Properties predicted by machine learning for possibly hypothetical materials.

formula & symmetry & system & method & remark & result \\
\hline
crystalline AlN on amorphous ZrO2 with 4.5 O/nm² between them & - & - & ML-r²SCAN & a learned potential made the glass & work of separation W$_{sep}$ without relaxation 4.62 J/m² \\
tetragonal La$_{2}$CuIn & P4/mmm & - & ML-r²SCAN & - & estimated E$_{g}$ 0.00 eV \\
triclinic NaPO$_{2}$F$_{2}$ & P$\bar{1}$ & - & ML-r²SCAN & - & CBM effective mass 0.60 m_0 \\
Cd (0001) in contact with CaZrO$_{3}$ (001) (orthorhombic perovskite structure) & - & - & ML-r2SCAN+rVV10 with HSE06 band edges & - & n-SBH 1.79 eV \\
Al0.3125Ga0.6875As/GaAs0.875Sb0.125 on InP(001) & - & - & ML-HSE06 + SOC & this method failed a lab check & conduction band offset of GaAs$_{0.875}$Sb$_{0.125}$ with respect to Al$_{0.3125}$Ga$_{0.6875}$As -0.29 eV \\
orthorhombic BaCuOSe & Cmme & (110) slab & ML-r²SCAN & - & electron work function 4.02 eV \\
monoclinic CsRbGeO$_{2}$S & C2/m & - & ML-r²SCAN & - & hole effective mass 5.8 m_0 \\
monoclinic Mg$_{2}$Cu$_{2}$Si & C2/c & - & ML-r²SCAN & - & heat of formation -0.12 eV/atom \\
interface between Eu and Ge (111) & - & - & ML-r2SCAN with HSE06 band edges & this method failed a lab check & n-SBH 0.51 eV \\
CaBeO2 & I-42d & - & ML-r2SCAN+rVV10, averaged at 300 K & - & ⟨m$_{h}$*⟩ 1.76 m_0 \\
tetragonal AlInAs$_{2}$ (100) [zincblende (110)] deposited on orthorhombic PdSe$_{2}$ (001) & - & - & ML-r2SCAN+rVV10 & this method failed a lab check & W$_{sep}$ 0.39 J/m² \\
monoclinic CaCoOS & P2$_{1}$/c & - & ML-r2SCAN, quasi-harmonic to first order & - & r2SCAN-calculated average linear thermal expansivity at room temperature 10.3 ×10⁻⁶ K⁻¹ \\
interface between LaZn and F-terminated diamond (001) & - & - & ML-r²SCAN & - & interface energy -3.31 J/m² \\
orthorhombic SrTiGe$_{2}$O$_{7}$ & Cmcm & Ge–Ti exchange defect, charge: 0 & ML-r²SCAN & - & close anti-site pair energy 0.95 eV \\
monoclinic K$_{3}$RbBa$_{2}$Pd$_{2}$F$_{16}$ & Pc & - & ML-r2SCAN and HSE06 & - & ion-clamped dielectric constant 2.31 \\
orthorhombic Mg$_{2}$Pd$_{3}$Zn & Cmmm & - & ML-r²SCAN & - & modulus of rigidity 44.2 GPa \\
orthorhombic Ba$_{3}$Pu$_{2}$Ti$_{8}$O$_{25}$ & I2$_{1}$2$_{1}$2$_{1}$ & (011) slab, from the bulk band edges & ML-HSE06 & - & IP 7.32 eV \\
tetragonal Zn$_{2}$GeS$_{4}$ & I$\bar{4}$2m & - & ML-r²SCAN & - & CBM effective mass 0.41 m_0 \\
tetragonal Cd$_{4}$MnS$_{5}$ & I$\bar{4}$ & - & ML-r2SCAN, quasi-harmonic to first order & - & r2SCAN-calculated average linear thermal expansivity at room temperature 4.4 ×10⁻⁶ K⁻¹ \\
CuZn (110) in contact with LaOCl (001) (matlockite structure) & - & - & ML-r2SCAN+rVV10 with HSE06 band edges & - & n-SBH 2.13 eV \\
monoclinic U$_{2}$Pt$_{2}$In & P2$_{1}$ & (10$\bar{4}$) slab & ML-r²SCAN & - & surface energy per unit area 1.26 J/m² \\
cubic HfN (100) deposited on hexagonal Pt$_{2}$Ge (10$\bar{1}$0), coincidence cell 2 & - & - & ML-r2SCAN+rVV10 & this method failed a lab check & W$_{sep}$ 3.19 J/m² \\
tetragonal NaGaSe$_{2}$ & P4$_{1}$2$_{1}$2 & (210) slab & ML-r2SCAN+rVV10 & - & IP 5.46 eV \\
monoclinic ordered GeSe$_{0.75}$S$_{0.25}$ & Pc & hydrogen in an interstitial position (H$_{\mathrm{i}}$), in the growth limit that most favours this defect & ML-r2SCAN+rVV10 with HSE06 band edges & further charges may be stable & formation energy (E$_{F}$ = E$_{g}$/2) 1.55 eV \\
monoclinic Sr$_{2}$Hf$_{2}$TiCu$_{4}$O$_{10}$ & P2/c & - & ML-r²SCAN & - & modulus of rigidity 42.8 GPa \\
Cd6PbO8 & Fm-3m & - & ML-r²SCAN & - & hole effective mass 1.33 m_0 \\
Ac3SiS2 & Pmma & (001) surface & ML-r²SCAN & - & electron work function 1.89 eV \\
ML MoS$_{2}$ supported on Rh (100) & - & - & ML-r2SCAN+rVV10 with HSE06 band edges & this method failed a lab check & n-SBH 0.89 eV \\
Ru & P63/mmc & dilute W solute & ML-r²SCAN & - & enthalpy of dissolution of the solute from its elemental form -0.19 eV \\
hexagonal Ta$_{12}$CrSb$_{5}$B$_{6}$ & P$\bar{6}$2m & - & ML-r²SCAN & - & estimated E$_{g}$ 0.00 eV \\
tetragonal Al$_{6}$Cr$_{2}$Ga$_{3}$Pd$_{2}$Pt & I4/mmm & - & ML-r²SCAN & - & K$_{0}$ 124 GPa \\
K2ZrAs2Se6 & P-3m1 & - & ML-r²SCAN & - & CBM effective mass 0.56 m_0 \\